A fitted model's guesses for known or invented materials (not simulated directly):

Na3Ag3Sb2As6O21 (P63/mmc)
functional: ML-r²SCAN
energy separation between the two lowest conduction bands: 0.37 eV

Pt7H5Br2O2I (P21/m)
functional: ML-r²SCAN+rVV10
energy separation between the two lowest conduction bands: 0.12 eV

C12H8Br2O4Te2 (C2/c)
functional: ML-r²SCAN+rVV10
energy separation between the two lowest conduction bands: 0.02 eV

Ba2SrTe3 (Immm)
functional: ML-r²SCAN+rVV10
energy separation between the two lowest conduction bands: 0.51 eV

Ca5Ir2O9 (P321)
functional: ML-r²SCAN
energy separation between the two lowest conduction bands: 0.01 eV

Na3PtIn3O8 (C2/m)
functional: ML-r²SCAN
energy separation between the two lowest conduction bands: 0.96 eV

CsTlSiSe2S (C2/m)
functional: ML-r²SCAN+rVV10
energy separation between the two lowest conduction bands: 0.39 eV

Rb6HfZr3P10Se36 (Cc)
functional: ML-r²SCAN+rVV10
energy separation between the two lowest conduction bands: 0.00 eV

Sr6Te3N2 (R-3c)
functional: ML-r²SCAN+rVV10
energy separation between the two lowest conduction bands: 0.06 eV

Cs4AgI3 (P4/mmm)
functional: ML-r²SCAN+rVV10
energy separation between the two lowest conduction bands: 0.44 eV

K2Ag2HfS4 (C222)
functional: ML-r²SCAN+rVV10
energy separation between the two lowest conduction bands: 0.81 eV

Ti2CaSi2O6 (R-3m)
functional: ML-r²SCAN
energy separation between the two lowest conduction bands: 0.22 eV